Compound	Space group	Method	Remark	Result
Pnma TiSi(210) on Pm-3m Rb3AuO(100)	-	ML-r²SCAN+rVV10	this method failed a lab check	work of separation 1.20 J/m²
KTaO3/Ba0.5Pb0.5Hf0.25Ti0.75O3 on K0.5Ag0.5NbO3(001)	-	an ML model of a dielectric-dependent hybrid+SOC	this method failed a lab check	electron barrier from the first layer into the second -0.22 eV
TiTe2	P-3m1	ML-rev-vdW-DF2	-	predicted band gap 0.00 eV
a-HfO2 with a Sc3Ga metal gate, with 4.5 O/nm² at the interface	-	ML-r2SCAN meta-GGA	a learned potential made the glass	unrelaxed work of separation 3.94 J/m²
SrHf0.75Ti0.25O3/BaGeO3 on PbSnO3(001)	-	an ML model of a dielectric-dependent hybrid+SOC	this method failed a lab check	hole barrier from the first layer into the second -0.45 eV
Cu2TaS4	P-42m, No. 111	ML-r²SCAN+rVV10	-	bulk modulus 27.2 GPa
NaSrSb	P4/nmm, No. 129	ML-r2SCAN meta-GGA	-	mean lattice thermal conductivity with one isotope of each element at 300 K by the Boltzmann equation in r2SCAN 2.18 W/(m K)
Zn2TiO4	Imma, No. 74	ML-HSE06 hybrid DFT	-	electronic permittivity 4.48